# Properties predicted by machine learning (not first-principles results)

(131)-oriented Cs2HfS3 surface (No. 63) by ML-r²SCAN+rVV10 => valence band maximum below the vacuum level 4.33 eV
arsenic in cobalt at 650 K by ML-r2SCAN meta-GGA => intergranular segregation free energy -0.57 eV
NaTaO3/Ba0.5Pb0.5TiO3 on CaTiO3(001) by an ML model of a dielectric-dependent hybrid + spin-orbit coupling (remark: this method failed a lab check) => CBM of the second layer relative to the first layer -0.60 eV
BaRh2O4 (No. 227) by ML-PBEsol+U => optical permittivity ε_opt 7.04
amorphous Zn0.58Zr0.42O1.42 by ML-r2SCAN meta-GGA (remark: a learned potential made the glass) => static relative permittivity 18.7
MgSc3Al3GeN32 (No. 2) by ML-r2SCAN meta-GGA => electron effective mass m* 6.2 m0
(10-2)-oriented C2H6O6Zn surface (No. 14) by ML-r2SCAN meta-GGA => valence band maximum below the vacuum level 6.79 eV
amorphous Sb53Ta47 oxide by ML-HSE06 hybrid DFT (remark: a learned potential made the glass) => predicted band gap including tail states 4.06 eV
Y7Ga(AsO4)8 (I-42m), neutral O vacancy, O-rich by ML-r2SCAN meta-GGA => defect formation enthalpy ΔHf 2.32 eV
Zn2AuGaTe2S2 (No. 8) by ML-HSE06 hybrid DFT => predicted band gap Eg 0.61 eV
monolayer HfSe2 on Au(100) by ML-r²SCAN+rVV10 with HSE06 band edges (remark: this method failed a lab check) => electron injection barrier 0.27 eV
Bi7IrAs8S24 (R-3m), at 300 K by ML-r²SCAN+rVV10 => lattice contribution to thermal conductivity in the isotopically pure limit 0.95 W m-1 K-1
Bi2TiSnS6 (P21/m) by ML-r²SCAN+rVV10 => enthalpy of formation -0.73 eV atom⁻¹
Cu4BaTe4 (No. 139) by ML-r²SCAN+rVV10 => enthalpy of formation -0.41 eV atom⁻¹
KH (100)/BaMgF4 (010) by ML-r²SCAN+rVV10 (remark: this method failed a lab check) => interface separation energy 0.41 J/m²
Cd (10-10)/ML HfSe2 by ML-r²SCAN+rVV10 with HSE06 band edges (remark: this method failed a lab check) => electron injection barrier 0.20 eV
KLiBaZnF6 (No. 216) by ML-r2SCAN meta-GGA => enthalpy of formation -3.31 eV atom⁻¹
stack with a mixed oxide of tantalum (75%) and magnesium (25%) between amorphous SiO2 and amorphous HfO2 by ML-r2SCAN meta-GGA (remark: a learned potential made the glass; this method failed a lab check; the HfO2 is largely crystalline) => Vth shift -0.155 V
MgSe0.5625S0.4375/Al0.375In0.625As heterojunction on a (001) AlSb substrate by ML-HSE06 + spin-orbit coupling (remark: this method failed a lab check) => VBM of the first layer relative to the second layer -1.69 eV
V-ended V3Si (001) covered by Sb (0001) by ML-r²SCAN+rVV10 (remark: this method failed a lab check) => work of interfacial separation per unit area 2.02 J/m²
Ni2Mn3O8 (C2/m), (110) surface, from the bulk band edges by ML-r²SCAN+U => valence band maximum below the vacuum level 6.94 eV
(112)-oriented MgTaPd14 surface (No. 141) by ML-RPBE => RPBE adsorption energy of H -0.48 eV
Sc3RuC4 on GaSb(001) by ML-r2SCAN meta-GGA => specific interfacial energy 0.02 J/m²
4H-structured SiC (11−20) covered by TiAl (101) by ML-r²SCAN+rVV10 with HSE06 band edges => electron injection barrier 1.31 eV
Ir3Ag/HfO2 by ML-r2SCAN meta-GGA (remark: a learned potential made the glass; this method failed a lab check) => effective work function 4.35 eV
YSc2N3 (No. 164), nitrogen-site carbon by ML-r²SCAN with HSE06 band edges (remark: further charges may be stable) => ε(0/1−) − Ev 0.44 eV
SrHf0.75Zr0.25O3/NaSbO3 heterojunction on a (001) SrTiO3 substrate by an ML model of a dielectric-dependent hybrid + spin-orbit coupling (remark: this method failed a lab check) => CBM of the second layer relative to the first layer -3.40 eV
amorphous Ge25Te68Se7 by ML-r²SCAN+rVV10 (remark: a learned potential made the glass) => density 5.31 g cm⁻³
Rb2Na4C3Br3 (No. 174) by ML-r2SCAN meta-GGA => optical permittivity ε_opt 2.79
monolayer ZrSe2 on 1T-TaSe2 by ML-r²SCAN+rVV10 with HSE06 band edges (remark: this method failed a lab check) => electron injection barrier 0.26 eV
Ba16Mn7ZrMo8O48 (No. 139) by ML-r²SCAN+U => predicted band gap Eg 0.59 eV
BaYHIr3 (No. 63), hydrogen vacancy hopping, ion charge: 1, path: the easiest by ML-r²SCAN+rVV10 on a learned potential's paths => activation energy for migration 1.53 eV